| Compound | Symmetry | Case | Theory | Result |
|---|---|---|---|---|
| Sr3TiZnCoO8 | C2/c | - | ML-r2SCAN+U | estimated minimum direct energy gap 1.31 eV |
| Hf$_{2}$TaAlGe$_{2}$ | Immm, no. 71 | - | ML-r²SCAN | 33 component of the elastic stiffness tensor in Voigt notation 302 GPa |
| V$_{2}$MnCo$_{3}$ | P4/mmm, no. 123 | - | ML-r²SCAN | d ln μ/d ln V of the magnetic moment μ 0.93 |
| CuMo$_{2}$Ir$_{4}$Ru | Cc, no. 9 | - | ML-r²SCAN | ε$_{1}$ at 633 nm 3.4 |
| NbIr6Al5 | Immm | - | ML-r²SCAN | atomic volume 13.9 Å³/atom |
| Sr2CuPdO5 | Cmc21 | - | ML-r²SCAN | r.m.s. Fermi speed 1.60 ×10⁵ m/s |
| SrCaZn$_{2}$Co$_{2}$ | P-3m1, no. 164 | - | ML-r²SCAN | width of the energy range where the principal components of Re ε differ in sign 0.000 eV |
| YMgVZn$_{4}$Sn$_{2}$ | P6/mmm, no. 191 | - | ML-r²SCAN | lowest plasmon energy ħω_pl 13.9 eV |
| Sc$_{3}$AlO (1 0 0) surface | P4/mbm, no. 127 | - | ML-r²SCAN | average surface stress (f$_{xx}$ + f$_{yy}$)/2 (positive in tension) 1.23 N/m |
| Cu2BeGeTe4 | I-4 | - | ML-r2SCAN+rVV10 and r2SCAN | 44 component of the elastic stiffness tensor in Voigt notation 40.0 GPa |
| Zn$_{2}$InCuAg | P3, no. 143 | - | ML-r²SCAN | plasmonic figure of merit −ε′/ε″ at 633 nm 0.68 |
| Nb8W15Ru | R-3m | - | ML-PBEsol | absolute value of the spin polarization at E$_{F}$ 3.2 % |
| Sr$_{4}$AgAl | P4/mmm, no. 123 | - | ML-r²SCAN | bare conduction-electron plasma energy E$_{p}$ 3.20 eV |
| La$_{2}$Y$_{6}$Hf$_{4}$Sb$_{3}$ | P4/mbm, no. 127 | - | ML-r²SCAN | atomic volume 28.2 Å³/atom |
| Ti$_{4}$Ta$_{4}$W$_{3}$ | C2/m, no. 12 | - | ML-r²SCAN | lowest plasmon energy ħω_pl 18.4 eV |
| BaNi2O3 | I41/amd | - | ML-r²SCAN | estimated minimum direct energy gap 1.25 eV |
| CsRbMnH$_{6}$ | Pbcn, no. 60 | - | ML-r2SCAN+U | separation between the lowest conduction band and the next one of the same spin 0.01 eV |
| CsMnAs | P4/nmm | - | ML-r2SCAN+rVV10 shifted to the HSE06 gap | RI at 589 nm (polarization ⊥ c) 3.46 |
| BaGa$_{2}$As$_{2}$O$_{7}$ | R32, no. 155 | - | ML-r²SCAN | maximum longitudinal piezoelectric coefficient d$_{33}$* 2.7 pC/N |
| Na$_{2}$MgZrSe$_{4}$ | I-4, no. 82 | - | ML-r2SCAN+rVV10 shifted to the HSE06 gap | direct absorption edge (α = 10 μm⁻¹) 3.32 eV |
| SnS | P3m1 | - | ML-r2SCAN+rVV10 | vibrational Helmholtz free energy at 298 K -41 meV/atom |
| La$_{3}$Sn$_{2}$B$_{2}$N$_{3}$ | I4/mmm, no. 139 | - | ML-r²SCAN | speed of sound (longitudinal) 5.03 km s⁻¹ |
| Ag2GaAlS4 | I-4 | at 300 K | ML-r2SCAN+rVV10 | anharmonic phonon linewidth as a percentage of phonon frequency (weighted by heat capacity) 3.82 |
| MgInCrS$_{4}$ | Imma, no. 74 | - | ML-r2SCAN+rVV10 | vibrational Helmholtz free energy at 1000 K -312 meV/atom |